Surrogate-model predictions

## alpha-quartz GeO2, Lu substituting for Ge beside Al in place of one Ge atom
ML-estimated HSE06 results
remark: shallow levels aren't counted
ε(-1/-2) referenced to the valence band edge: 3.17 eV

## monoclinic ZrO2, Mg on Zr's site next to interstitial N
estimated HSE06 results
remark: shallow levels aren't counted
thermodynamic -3/-4 level above the valence band: 4.14 eV

## β-Ga2O3, Te on the O sublattice in the first coordination shell of the Ga interstitial
ML-HSE06 results
remark: shallow levels aren't counted
transition level above valence band (+7/+5): 0.21 eV

## bixbyite Sc2O3, Fe atom occupying a Sc site paired with interstitial H
ML-estimated HSE06 results
remark: shallow levels aren't counted
position of the +2/+1 level above the VBM: 0.75 eV

## 4H-SiC, Be_C-O_i pair
ML-estimated HSE06 results
remark: shallow levels aren't counted
+2/+1 thermodynamic level (from VBM): 0.53 eV

## C in Fd-3m, nearest-neighbor pair of zinc replacing a carbon atom and silicon on the carbon site
estimated HSE06 results
remark: shallow levels aren't counted
0/-1 charge-state transition energy above the VBM: 3.78 eV

## wurtzite GaN in P63mc, nearest-neighbour configuration of the Si_Ga substitutional defect and I substituting for N
ML-predicted HSE06 results
remark: shallow levels aren't counted
+3/+1 ionization level above the VBM: 2.22 eV

## ZnTe in F-43m, vacant Zn site immediately neighbouring Mg on the Zn sublattice
ML-predicted HSE06 results
remark: shallow levels aren't counted
0/-1 charge-state transition energy above the VBM: 0.34 eV